Estimates, from a fitted model

# ML-estimated enthalpy of formation [eV/atom]; ML-estimated compression modulus [GPa]
Rb2NaLaCl6 = -2.4, 18.5
Co3Ni3AgPt = 0.00, 179
Cs2TaBr6 = -1.6, 10.8
PrAsO3 = -2.7, 106
Ba2SrGe2O7 = -2.8, 76
I3N = 0.35, 8.4
Pd5GaSe = -0.41, 144
Nd3Co3Ga = -0.28, 65
Ag8GeO6 = -0.51, 83
Cs2CdO2 = -1.3, 34.0
Be3Al2(GeO4)3 = -2.7, 181
RuAs2Se7 = -0.21, 24.7
BiSeCl = -0.67, 30.0
Rb8Ti3Pb2O12 = -2.3, 35.3
Pt5Sb2 = -0.36, 193
Ga3Fe5O12 = -1.9, 190
BiS0.34Te0.66Br = -0.48, 24.3
CdHOF = -1.7, 63
LiNi13 = -0.03, 178
AlMo12O35 = -2.0, 48.0
CeAg10Mo2 (I4/mmm) = 0.13, 107
CoOF = -1.6, 83
Ir(SeO4)2 = -0.67, 37.5
Ca0.9Ba0.1F2 = -4.3, 78